* Mg16Ni3AgAu2 in No. 194: ML-DFT-PBEsol electron-phonon resistivity at 300 K 13 μΩ cm
* Ir2Mg in No. 225: ML-DFT-r2SCAN electron-phonon resistivity at 300 K 29 μΩ cm
* CaCdIn in No. 12: ML-DFT-r2SCAN electron-phonon resistivity at 300 K 24 μΩ cm
* Sc3CdTe in No. 62: ML-DFT-r2SCAN electron-phonon resistivity at 300 K 104 μΩ cm
* Zn2Pd6C in No. 225: ML-DFT-r2SCAN electron-phonon resistivity at 300 K 30 μΩ cm
* Rh5GaSn2 in No. 55: ML-DFT-r2SCAN electron-phonon resistivity at 300 K 57 μΩ cm
* Sc5Bi4Se in I4/mmm: ML-PBEsol + SOC electron-phonon resistivity at 300 K 55 μΩ cm
* RuTh3Be16Al4 in No. 156: ML-DFT-r2SCAN electron-phonon resistivity at 300 K 36 μΩ cm
* La2Y6AlAg5 in No. 115: ML-DFT-r2SCAN electron-phonon resistivity at 300 K 95 μΩ cm
* Mg10AlSi4Pt4 in No. 166: ML-PBEsol + SOC electron-phonon resistivity at 300 K 23 μΩ cm
* La3GaN in Pm-3m: ML-DFT-r2SCAN electron-phonon resistivity at 300 K 48 μΩ cm
* Ga2YO2 in P-3m1: ML-DFT-PBEsol electron-phonon resistivity at 300 K 23 μΩ cm